Q: What does ML-r2SCAN give for Zr₂Ti₃Ge₄ (Pnma)?
A: The estimated E_gap is 0.0 eV.

Q: What does ML-r2SCAN+rVV10 give for Fr₂Ag₂HfS₄ (C222)?
A: The mh* is 1.2 m0.

Task: estimate the ML-r2SCAN+rVV10 with HSE06 band edges result for ScPtSb(110) covered by Mg(0001), fit 2 (remark: this method failed a lab check).
Answer: Ec − EF at the interface 0.7 eV

Task: estimate the ML-r2SCAN+rVV10 result for P63/mmc Ti(0001) on P41212 TeO2(100), fit 3 (remark: this method failed a lab check).
Answer: W_sep 6.5 J/m^2

Task: estimate the ML-r2SCAN result for a dilute Ca impurity in Rh.
Answer: enthalpy of solution from the pure element 0.5 eV

Task: estimate the ML-HSE06 result for amorphous Ge37As10Se48Te5 (remark: a learned potential made the glass).
Answer: estimated band gap excluding tail states 1.8 eV

Task: estimate the ML-r2SCAN+rVV10 result for Ca(111) on Ta-ended TaN(0001) (ε-TaN structure) (remark: this method failed a lab check).
Answer: W_sep 2.7 J/m^2

Q: What does ML-HSE06+SOC give for the In₀.₃₁₂₅Ga₀.₆₈₇₅N/ZnO interface, coherently strained to (101̄0)-oriented ZnO (remark: this method failed a lab check)?
A: The conduction band offset ΔEc (positive if lower in In₀.₃₁₂₅Ga₀.₆₈₇₅N) is 0.4 eV.

Task: estimate the ML-r2SCAN+rVV10 with HSE06 band edges result for Bi₂Te₃(0001) covered by PrMg₂(110) (remark: this method failed a lab check; 4f levels left out).
Answer: Ec − EF at the interface -0.6 eV

Q: What does ML-r2SCAN+D3 give for Ge₉As₃₄Te₁₀S₄₇ glass (remark: a learned potential made the glass)?
A: The estimated band gap excluding tail states is 1.8 eV.

Task: estimate the ML-HSE06 result for Pd on Sr's site in Sr3(VO4)2 (R-3m) (remark: further charges may be stable).
Answer: donor level (+/0) above Ev 1.4 eV

Q: What does ML-r2SCAN with HSE06's shift give for 76.9La₂O₃·15.4B₂O₃·7.7MgO glass (remark: a learned potential made the glass; this method failed a lab check)?
A: The estimated Tauc-plot optical bandgap is 5.1 eV.